Estimates for ideal, clean interfaces

We ran estimated r2SCAN+rVV10 on Ni₂Ge (001)/ZnP₂ (001) (remark: this method failed a lab check: work of separation) and found that its ideal work of separation is 2.16 J m-2.
We ran estimated r2SCAN+rVV10 on P63/mmc GaSe(0001) on Pnma YCuS2(100) and found that its ideal work of separation is 0.27 J m-2.
When Ag₃Sn (100)/Cu₃Ge (001) is calculated with estimated r2SCAN+rVV10, the ideal work of separation is 2 J m-2.
When Pd₃Te₂ (010)/MgO (100) is calculated with estimated r2SCAN+rVV10 (remark: this method failed a lab check: work of separation), the ideal work of separation is 0.67 J m-2.
We ran estimated r2SCAN+rVV10 on Nb (110) on a Ti-terminated Ti₃AlC₂ (0001) substrate (remark: this method has passed no lab check, and failed one on pairs that react) and found that its ideal work of separation is 4.43 J m-2.
We ran estimated r2SCAN+rVV10 on ZrH₂ (101)/K₂PtCl₆ (111) (remark: this method failed a lab check: work of separation) and found that its ideal work of separation is 1.16 J m-2.
We ran estimated r2SCAN+rVV10 on Pm-3m ErMg(111) on Ccce AuSn4(010) and found that its ideal work of separation is 2.52 J m-2.
When MoC (101̄0)/NbIr (101) is calculated with estimated r2SCAN+rVV10, the ideal work of separation is 5.19 J m-2.
We ran estimated r2SCAN+rVV10 on Po (100)/Fe₃Al₂Si₄ (021) and found that its ideal work of separation is 1.37 J m-2.
When Zn (0001) on an Al-terminated AlB₂ (0001) substrate is calculated with estimated r2SCAN+rVV10 (remark: this method has passed no lab check, and failed one on pairs that react), the ideal work of separation is 1.29 J m-2.
We ran estimated r2SCAN+rVV10 on Ta₂B (101)/Cu₃Au (100) and found that its ideal work of separation is 4.05 J m-2.
We ran estimated r2SCAN+rVV10 on RuAl (110)/CdF₂ (110) (remark: this method failed a lab check: work of separation) and found that its ideal work of separation is 1.47 J m-2.